# Machine-learning estimates for materials that may not exist (not calculations)

the 6H-SiC(0001̄)/Ti₂Ga interface was studied in ML-DFT (r2SCAN), where its interfacial energy σ equals 1.1 J/m^2.

the AlGaN₂(101̄0)/WNi₄ interface was studied in ML-DFT (r2SCAN), where its interfacial energy σ equals 2.2 J/m^2.

the InAs(001)/Rh₃Se₈ interface was studied in ML-DFT (r2SCAN), where its interfacial energy σ equals 0.5 J/m^2.

the Ge(111)/Hf₃Si₂ interface was studied in ML-DFT (r2SCAN), where its interfacial energy σ equals 0.8 J/m^2.

Within ML-DFT (r2SCAN), La on ZnSe(110) is found to have an interfacial energy σ of -4.5 J/m^2.

the AlN(101̄0)/C₄₉-TiSi₂ interface was studied in ML-DFT (r2SCAN), where its interfacial energy σ equals 2.1 J/m^2.

the CdSe(0001)/Li interface was studied in ML-DFT (r2SCAN), where its interfacial energy σ equals -4.0 J/m^2.

Within ML-DFT (r2SCAN), the AlSb(110)/Zr₃Ir interface is found to have an interfacial energy σ of 0.1 J/m^2.

the GaP(110)/Rh₂Ge interface was studied in ML-DFT (r2SCAN), where its interfacial energy σ equals 0.5 J/m^2.

the ZnO(101̄0)/TiSi interface was studied in ML-DFT (r2SCAN), where its interfacial energy σ equals -0.4 J/m^2.

CuGa2 on 3C-SiC(110) was studied in ML-DFT (r2SCAN), where its interfacial energy σ equals 1.9 J/m^2.

the GaN(0001)/ZrSi₂ interface was studied in ML-DFT (r2SCAN), where its interfacial energy σ equals 0.6 J/m^2.

Within ML-DFT (r2SCAN), the α-Ga₂O₃(0001)/LaS interface is found to have an interfacial energy σ of -2.4 J/m^2.

Within ML-DFT (r2SCAN), YAs on 4H-SiC(000-1) is found to have an interfacial energy σ of 2.3 J/m^2.

Within ML-DFT (r2SCAN), the InP(110)/CoSi interface is found to have an interfacial energy σ of 1.7 J/m^2.

Sn4As3 on diamond(001) was studied in ML-DFT (r2SCAN), where its interfacial energy σ equals 4.1 J/m^2.

the Ge(110)/LaOs₂ interface was studied in ML-DFT (r2SCAN), where its interfacial energy σ equals -1.0 J/m^2.

the β-Ga₂O₃(001)/Ir₂Si interface was studied in ML-DFT (r2SCAN), where its interfacial energy σ equals 1.2 J/m^2.

the ZnO(0001̄)/Ta₂Se interface was studied in ML-DFT (r2SCAN), where its interfacial energy σ equals -1.5 J/m^2.

Within ML-DFT (r2SCAN), the BAs(001)/Ca₅Ag₃ interface is found to have an interfacial energy σ of -1.1 J/m^2.

Within ML-DFT (r2SCAN), the ZnSe(110)/ScNiSi interface is found to have an interfacial energy σ of 0.0 J/m^2.

the SiGe(110)/PtSn₂ interface was studied in ML-DFT (r2SCAN), where its interfacial energy σ equals 0.7 J/m^2.

Within ML-DFT (r2SCAN), the AlP(001)/Ti₅Si₃ interface is found to have an interfacial energy σ of 0.7 J/m^2.

Within ML-DFT (r2SCAN), the CdS(0001̄)/ScCu interface is found to have an interfacial energy σ of -2.1 J/m^2.

Within ML-DFT (r2SCAN), ErBi on AlN(0001) is found to have an interfacial energy σ of 1.3 J/m^2.

Within ML-DFT (r2SCAN), Ni4B3 on H-terminated diamond(111) is found to have an interfacial energy σ of 1.1 J/m^2.

Within ML-DFT (r2SCAN), the GaP(001)/Hf₅Ga₃ interface is found to have an interfacial energy σ of -0.1 J/m^2.

Within ML-DFT (r2SCAN), the Ge(001)/YB₁₂ interface is found to have an interfacial energy σ of 1.6 J/m^2.

Within ML-DFT (r2SCAN), the Ge(111)/LaSi interface is found to have an interfacial energy σ of -0.3 J/m^2.

Within ML-DFT (r2SCAN), the BP(001)/Sc interface is found to have an interfacial energy σ of -1.4 J/m^2.

Within ML-DFT (r2SCAN), the 4H-SiC(0001̄)/YH₂ interface is found to have an interfacial energy σ of 1.6 J/m^2.

Within ML-DFT (r2SCAN), ErH2 on AlGaN2(10-10) is found to have an interfacial energy σ of 0.6 J/m^2.